Estimated by a model fitted to DFT

Task: estimate the ML-predicted r²SCAN+rVV10 result for RbDyS2(0001) (R-3m) on top of K2PtCl6(111) (Fm-3m).
Answer: work of separation 0.4 J/m2

Task: estimate the ML-predicted r²SCAN+rVV10 result for scheelite-structured HfGeO<sub>4</sub>(112) with an Au(111) overlayer (remark: this method failed a lab check: a work of adhesion's change between two substrates).
Answer: work of separation 0.88 J/m2

Task: estimate the ML-predicted r²SCAN+rVV10 result for Be(0001) on C(0001) (graphite structure) (remark: this method failed its lab check).
Answer: work of separation 0.34 J/m2

Task: estimate the ML-predicted r²SCAN+rVV10 result for NbIr<sub>3</sub>(110) [Pm-3m] on a TiO(20-1) [C2/m] substrate.
Answer: work of separation 4.15 J/m2

Task: estimate the ML-predicted r²SCAN+rVV10 result for fluorite-structured CoSi<sub>2</sub>(110) with a Ca(111) overlayer (remark: this method has passed no lab check, and failed one on pairs that react).
Answer: work of separation 2.48 J/m2

Task: estimate the ML-predicted r²SCAN+rVV10 result for YGe(001) [Cmcm] on a Ti<sub>5</sub>Si<sub>3</sub>(10-10) [P6<sub>3</sub>/mcm] substrate.
Answer: work of separation 2.41 J/m2

Q: What does ML-predicted r²SCAN+rVV10 give for Bi(0001) [R-3m] on a Ni<sub>3</sub>Sn<sub>4</sub>(001) [C2/m] substrate?
A: The work of separation is 0.85 J/m2.

Q: What does ML-predicted r²SCAN+rVV10 give for Pm-3m RuAl(110) on P63/mmc Er(0001)?
A: The work of separation is 3.82 J/m2.

Task: estimate the ML-predicted r²SCAN+rVV10 result for Mg(0001) [P6<sub>3</sub>/mmc] on a Sc<sub>2</sub>C(10-10) [P-3m1] substrate.
Answer: work of separation 1.53 J/m2

Task: estimate the ML-predicted r²SCAN+rVV10 result for Pt(100) [Fm-3m] on a K<sub>2</sub>SO<sub>4</sub>(100) [Pnma] substrate (remark: this method failed a lab check: work of separation).
Answer: work of separation 0.33 J/m2

Task: estimate the ML-predicted r²SCAN+rVV10 result for rock salt-structured SrO(001) with a Re(0001) overlayer (remark: this method failed a lab check: a work of adhesion's change between two substrates).
Answer: work of separation 1.01 J/m2

Task: estimate the ML-predicted r²SCAN+rVV10 result for FeB(001) [Pnma] on a NiSi<sub>2</sub>(110) [Fm-3m] substrate.
Answer: work of separation 2.77 J/m2

Q: What does ML-predicted r²SCAN+rVV10 give for I4/mmm TiH2(101) on Cmc21 MoP2(010)?
A: The work of separation is 1.94 J/m2.

Task: estimate the ML-predicted r²SCAN+rVV10 result for Cu(110) [Fm-3m] on a MoO<sub>2</sub>(001) [P4<sub>2</sub>/mnm] substrate.
Answer: work of separation 1.98 J/m2

Task: estimate the ML-predicted r²SCAN+rVV10 result for P63/mmc Tm(0001) on R-3m PdCoO2(0001).
Answer: work of separation 6.32 J/m2

Q: What does ML-predicted r²SCAN+rVV10 give for MgCu<sub>2</sub>(111) [Fd-3m] on a CrB<sub>4</sub>(001) [Pnnm] substrate?
A: The work of separation is 3.6 J/m2.

Task: estimate the ML-predicted r²SCAN+rVV10 result for Ru<sub>5</sub>Si<sub>3</sub>(010) [Pbam] on a BaNbO<sub>3</sub>(100) [Pm-3m] substrate.
Answer: work of separation 2.36 J/m2

Task: estimate the ML-predicted r²SCAN+rVV10 result for VB(111) [Cmcm] on a Ni<sub>3</sub>B(010) [Pnma] substrate.
Answer: work of separation 5.44 J/m2

Q: What does ML-predicted r²SCAN+rVV10 give for NbN(10-10) [P-6m2] on a Th<sub>2</sub>N<sub>2</sub>Te(101) [I4/mmm] substrate (remark: this method failed a lab check: work of separation)?
A: The work of separation is 1.07 J/m2.

Task: estimate the ML-predicted r²SCAN+rVV10 result for P-3m1 PdTe2(0001) on P4/nmm LaOCl(001) (remark: this method failed a lab check: work of separation).
Answer: work of separation 0.22 J/m2

Q: What does ML-predicted r²SCAN+rVV10 give for TaP(103) [I4<sub>1</sub>md] on a BaF<sub>2</sub>(111) [Fm-3m] substrate (remark: this method failed a lab check: work of separation)?
A: The work of separation is 0.7 J/m2.

Q: What does ML-predicted r²SCAN+rVV10 give for CuS<sub>2</sub>(100) [Pa-3] on a BaMgF<sub>4</sub>(010) [Cmc2<sub>1</sub>] substrate (remark: this method failed a lab check: work of separation)?
A: The work of separation is 0.3 J/m2.

Q: What does ML-predicted r²SCAN+rVV10 give for CuI(100) [F-43m] on a SiC(100) [F-43m] substrate?
A: The work of separation is 1.63 J/m2.

Q: What does ML-predicted r²SCAN+rVV10 give for LuS(100) [Fm-3m] on an YOF(0001) [R-3m] substrate (remark: this method failed a lab check: work of separation)?
A: The work of separation is 0.86 J/m2.